1. ScAlO3 [Cm], (110) surface: an ML model of the study of adsorption in HSE06+D4 (starting from r2SCAN's structures) adsorption energy of F by HSE06+D4 0.79 eV
2. Fe(110) on NaTaO3(010) (orthorhombic perovskite structure): ML-r2SCAN+rVV10 with HSE06 band edges electron barrier 0.15 eV
3. Sc$_{16}$Cr$_{14}$BiSbO$_{48}$ [P2$_{1}$/c], (010) facet: ML-r2SCAN+U surface energy 1.56 J/m2
4. ZnO/Al0.0625Ga0.9375N on GaN(10−10): ML-HSE06 + spin-orbit coupling (remark: this method failed a lab check) hole barrier from the first layer into the second 0.11 eV